Compound & Space group & Case & Functional & Remark & Result \\
\hline
B3 zinc oxide & - & N(O) defect & ML-HSE & further charges may be stable & transition level ε(-1/0) measured from the VBM 1.52 eV \\
(11-21) dysprosium orthogallate surface & P-62m & - & ML-r2SCAN+rVV10 & 4f levels left out & ionization potential (IP) 6.36 eV \\
Y7Ge12 & P6/m & - & ML-GGA-PBEsol & - & estimated band gap 0.00 eV \\
Ta0.72Si0.17Te0.11O2.36 glass & - & - & ML-r2SCAN+rVV10 & a learned potential made the glass & modulus of elasticity 81 GPa \\
KNbO3/Ag0.5K0.5NbO3 heterojunction, coherently strained to (001)-oriented PbTiO3 & - & - & an ML model of a dielectric-dependent hybrid+SOC & this method failed a lab check & VBM of the first layer relative to the second layer -0.40 eV \\
VW2Pt8 & C2/m & - & ML-r²SCAN & - & modulus of rigidity 118 GPa \\
(100) Al8O7Cl8 surface & P21/m & from the bulk band edges & ML-r²SCAN & - & ionization potential (IP) 6.02 eV \\
SbNbCrMn & F-43m & - & ML-r²SCAN & - & bare plasma frequency ω_pl 2.83 eV \\
SrCeO3 & R-3 & Sc on Sr's site, in the growth that favours it most & ML-r2SCAN with HSE06 band edges & further charges may be stable & midgap formation energy -0.20 eV \\
Cs2RbUF8 & I-4m2 & - & ML-HSE & - & estimated band gap 3.30 eV \\
Sr2AuCl3 & P21/m & neutral Cl vacancy, Cl-rich & ML-r2SCAN+rVV10 & - & formation energy 4.23 eV \\
Ca3Mn5InSe3O17 & Pnma & - & ML-r2SCAN+U, with PBEsol+U's ε∞ & - & static dielectric constant 11.5 \\
SrYPt2Ga2 & P-3m1 & - & ML-r²SCAN & - & estimated band gap 0.00 eV \\
antimony in nickel at 500 K & - & - & ML-r²SCAN & - & free energy of grain boundary segregation -0.75 eV \\
BeIn2S4 & I-42m & - & ML-r2SCAN+rVV10 & without LO-TO splitting & highest phonon wavenumber at q = 0 (without LO–TO splitting) 537 1/cm \\
Au5Sn on AlP(001) & - & - & ML-r2SCAN with HSE06 band edges & this method failed a lab check & E_c − E_F at the interface 0.93 eV \\